Estimated by a model fitted to DFT

Calculations on Re(0001) in contact with MoB(112) with ML-r2SCAN+rVV10 (remark: this method has passed no lab check, and failed one on pairs that react) yield a W_sep of 4.9 J/m².

With ML-r2SCAN+rVV10, we obtain for Pm-3m FeRh(100) on P4/mmm MnPt(110) a W_sep of 3.8 J/m².

With ML-r2SCAN+rVV10, we obtain for cubic SrTl(110) on top of fcc Rh(111) a W_sep of 2.8 J/m².

Calculations on CsCl-type YbIn(100) on top of monoclinic Pt₃Si(101̄) with ML-r2SCAN+rVV10 yield a W_sep of 3.3 J/m².

With ML-r2SCAN+rVV10, we obtain for Fe(110) in contact with RuB₂(210) (remark: this method has passed no lab check, and failed one on pairs that react) a W_sep of 3.8 J/m².

With ML-r2SCAN+rVV10, we obtain for δ-Ni₂Si(100) on top of rhombohedral Bi₄Se₃(0001) a W_sep of 1.6 J/m².

Calculations on P-6m2 WN(0001) on Im-3m Li(100) with ML-r2SCAN+rVV10 yield a W_sep of 4.2 J/m².

Calculations on rhombohedral CrI₃(0001) on top of cubic C(111) with ML-r2SCAN+rVV10 yield a W_sep of 0.8 J/m².

With ML-r2SCAN+rVV10, we obtain for hexagonal C(0001) on top of C15 ZrW₂(111) a W_sep of 1.5 J/m².

Calculations on tetragonal TiH₂(101) on top of AlB2-type ThNi₂(0001) with ML-r2SCAN+rVV10 yield a W_sep of 2.9 J/m².

Calculations on orthorhombic Ag₃Sn(100) on top of trigonal Ti₆O(101̄0) with ML-r2SCAN+rVV10 yield a W_sep of 3.2 J/m².

Calculations on tetragonal Zr₅Te₄(100) on top of monoclinic Cu₂SnS₃(010) with ML-r2SCAN+rVV10 (remark: this method failed a lab check: work of separation) yield a W_sep of 1.3 J/m².